Machine-learning estimates, not calculations

Compound, Method, Remark, Result
fcc Al(110) with a cubic LaSn3(110) overlayer, estimated r²SCAN+rVV10, -, ideal work of separation (W_sep) 1.44 J/m2
L21 Co2FeAl(110) with a MoSi2-type TaNi2(001) overlayer, estimated r²SCAN+rVV10, -, ideal work of separation (W_sep) 4.32 J/m2
ZrO2-terminated BaZrO3(001)–Bi(0001) interface, estimated r²SCAN+rVV10, this method failed a lab check: a work of adhesion's change between two substrates, separation work 0.45 J/m2
orthorhombic BaSi2O5(100) with a cubic TiW(111) [bcc (111)] overlayer, estimated r²SCAN+rVV10, this method failed a lab check: work of separation, ideal work of separation (W_sep) 1.31 J/m2
rhombohedral InSe(0001) with a tetragonal Mo5Ge3(110) overlayer, estimated r²SCAN+rVV10, this method failed a lab check: work of separation, ideal work of separation (W_sep) 1.25 J/m2
trigonal Pr2O2S(01-11) with a tetragonal TeO2(110) overlayer, estimated r²SCAN+rVV10, -, ideal work of separation (W_sep) 0.83 J/m2
antiperovskite K3AuO(100) with a C49 ZrSi2(010) overlayer, estimated r²SCAN+rVV10, this method failed a lab check: work of separation, ideal work of separation (W_sep) 1.22 J/m2
Pm-3m ZrRh3(111) on P3221 SiO2(10-10), estimated r²SCAN+rVV10, this method failed a lab check: work of separation, ideal work of separation (W_sep) 3.2 J/m2